Calculated results with some random noise added

We ran approximate HSE06 on interstitial Li paired with substitutional C (Li_{i}–C_{Ge}) in diamond-cubic germanium (Fd-3m) and found that its binding energy Eb (energy cost of separating the pair) for Fermi level at the conduction band minimum is 0.04 eV.
We ran approximate HSE06 on a Ga-site vacancy paired with a C-for-Ga substitution (VGa–CGa) in wurtzite gallium nitride (P63mc) and found that its binding energy Eb (energy cost of separating the pair) for C_{Ga}^+ + V_{Ga}^- -> (C_{Ga}–V_{Ga})^0 is 1.87 eV.
When a Sn-for-In substitution paired with a Sn-for-In substitution (SnIn–SnIn) in cubic indium phosphide (F-43m) is calculated with approximate HSE06, the binding energy Eb (energy cost of separating the pair) for Fermi level in the middle of the gap is -0.16 eV.
When interstitial H paired with interstitial C (H_{i}–C_{i}) in silicon-I is calculated with approximate HSE06, the binding energy Eb (energy cost of separating the pair) for neutral defects is 2.54 eV.
When Ga on Zr's site next to Hf on Zr's site in monoclinic ZrO2 (P21/c) is calculated with approximate HSE06, the binding energy Eb (energy cost of separating the pair) for neutral defects is 0.03 eV.
When N on Se's site next to a vacancy of Se in 2H-WSe2 (P63/mmc) is calculated with approximate HSE06, the binding energy Eb (energy cost of separating the pair) for N_{Se}^- + V_{Se}^0 -> (N_{Se}–V_{Se})^- is 0.25 eV.
When a Si-site vacancy paired with an As-for-Si substitution (VSi–AsSi) in 4H-silicon carbide (P63mc) is calculated with approximate HSE06 (remark: As_Si–v_Si(+1) can rearrange into a lower defect; As_Si–v_Si can rearrange into a lower defect; v_Si can rearrange into a lower defect), the binding energy Eb (energy cost of separating the pair) for As_{Si}^+ + V_{Si}^0 -> (As_{Si}–V_{Si})^+ is -0.01 eV.
When an In-for-Sn substitution paired with a F-for-O substitution (InSn–FO) in rutile tin dioxide (P42/mnm) is calculated with approximate HSE06, the binding energy Eb (energy cost of separating the pair) for neutral defects is 2.93 eV.
When C on O's site next to Sn on Si's site in α-quartz SiO2 (P3221) is calculated with approximate HSE06, the binding energy Eb (energy cost of separating the pair) for C_{O}^0 + Sn_{Si}^0 -> (C_{O}–Sn_{Si})^0 is 0.41 eV.
We ran approximate HSE06 on an Y-for-Hf substitution paired with a C-for-O substitution (YHf–CO) in ordered Hf0.5Zr0.5O2 (Pc) (ordered alloy phase) and found that its binding energy Eb (energy cost of separating the pair) for C_{O}^2- + Y_{Hf}^- -> (C_{O}–Y_{Hf})^3- is -0.62 eV.
When interstitial H paired with an O-site vacancy (H_{i}–V_{O}) in sinoite (disilicon dinitride oxide) is calculated with approximate HSE06 (remark: the atom fills the vacancy), the binding energy Eb (energy cost of separating the pair) for neutral defects is 1.43 eV.
When F on O's site next to a vacancy of O in β-Ga2O3 (C2/m) is calculated with approximate HSE06, the binding energy Eb (energy cost of separating the pair) for Fermi level at the host's own trapped hole's level is -0.94 eV.
When an O-site vacancy paired with a Zn-for-Al substitution (VO–ZnAl) in alpha-alumina (R-3c) is calculated with approximate HSE06, the binding energy Eb (energy cost of separating the pair) for Zn_{Al}^- + V_{O}^2+ -> (Zn_{Al}–V_{O})^+ is 1.25 eV.
We ran approximate HSE06 on interstitial O paired with an O-for-N substitution (O_{i}–O_{N}) in β-silicon nitride (remark: the host may rearrange around O_N(-1); the host may rearrange around O_i(-2)) and found that its binding energy Eb (energy cost of separating the pair) for O_{N}^- + O_{i}^2- -> (O_{N}–O_{i})^3- is 0.23 eV.
We ran approximate HSE06 on Al on Y's site next to Ge on Y's site in cubic Y2O3 (Ia-3) and found that its binding energy Eb (energy cost of separating the pair) for Al_{Y}^0 + Ge_{Y}^- -> (Al_{Y}–Ge_{Y})^- is 0.51 eV.
We ran approximate HSE06 on a Zn-for-Al substitution paired with a S-for-N substitution (ZnAl–SN) in wurtzite aluminum nitride and found that its binding energy Eb (energy cost of separating the pair) for Fermi level in the middle of the gap is 0.77 eV.